ML-r2SCAN+rVV10 predicts that a-Hf0.49Si0.36Zr0.15O2 (remark: a learned potential made the glass) has a dens. of 6.16 g/cc. ML-r2SCAN gives a-B27Si19Ta54 (remark: a learned potential made the glass) a dens. of 12.59 g/cc. ML-r2SCAN+rVV10 predicts that amorphous Cu91Zn9 oxide (remark: a learned potential made the glass) has a dens. of 5.66 g/cc. ML-r2SCAN+rVV10 predicts that amorphous Mg49Al31Si20 oxide (remark: a learned potential made the glass) has a dens. of 2.93 g/cc.